# Estimates from a network trained on simulations for real and hypothetical materials (not first-principles results)

ML-r2SCAN predicts that the (100) facet of InAl₃Sb₄ (#215) (from the bulk band edges) has an IP of 4.99 eV.
ML-r2SCAN predicts that the (101) facet of Ba₂CuFeO₃S (#129) (from the bulk band edges) has an IP of 3.14 eV.
ML-HSE06 predicts that the (001) facet of SrSnO₃ (#62) (from the bulk band edges) has an IP of 7.37 eV.
ML-HSE06 predicts that the (110) facet of KRaLaWO₆ (#216) (from the bulk band edges) has an IP of 6.37 eV.